ML estimates for materials that may not exist.

| formula | functional | remark | static dielectric constant |
|---|---|---|---|
| amorphous SiZnBOx (Si:Zn:B = 56:24:20) | ML-r2SCAN | a learned potential made the glass | 5.18 |
| amorphous Zr66Y34 oxynitride with 42% N | ML-r2SCAN | a learned potential made the glass | 25.4 |
| amorphous S44Ga23As33 | ML-r2SCAN | a learned potential made the glass | 12.1 |
| amorphous ZnSnInGaOx (Zn:Sn:In:Ga = 68:19:6:7) | ML-r2SCAN | a learned potential made the glass | 13.8 |
| amorphous Fe52Ca39B5Hf4 oxide | ML-r2SCAN | a learned potential made the glass | 13.3 |
| amorphous germanium yttrium oxide (Y/(Ge+Y) = 0.17) | ML-r2SCAN | a learned potential made the glass | 8.6 |
| amorphous Y-Si-Al-O-N (cation ratio Y:Si:Al = 39:32:29, N/(N+O) = 0.4) | ML-r2SCAN | a learned potential made the glass | 13.1 |
| amorphous B-Mg-O-N (cation ratio B:Mg = 55:45, N/(N+O) = 0.21) | ML-r2SCAN | a learned potential made the glass | 7.20 |
| amorphous SiTaOx (Si:Ta = 57:43) | ML-r2SCAN | a learned potential made the glass | 8.0 |
| amorphous Zn77Hf13W10 oxide | ML-r2SCAN | a learned potential made the glass | 15.3 |
| amorphous Si40Ru35B25 oxynitride with 12% N | ML-r2SCAN | a learned potential made the glass | 7.27 |
| amorphous Zr-Zn-Si-O-N (cation ratio Zr:Zn:Si = 59:35:6, N/(N+O) = 0.5) | ML-r2SCAN | a learned potential made the glass | 24.1 |
| amorphous NbSiBOx (Nb:Si:B = 38:34:28) | ML-r2SCAN | a learned potential made the glass | 8.0 |
| amorphous aluminum magnesium oxide (Mg/(Al+Mg) = 0.18) | ML-r2SCAN | a learned potential made the glass | 8.6 |
| amorphous silicon lanthanum oxide (La/(Si+La) = 0.15) | ML-r2SCAN | a learned potential made the glass | 6.10 |
| amorphous SnGaZnOx (Sn:Ga:Zn = 66:24:10) | ML-r2SCAN | a learned potential made the glass | 14.0 |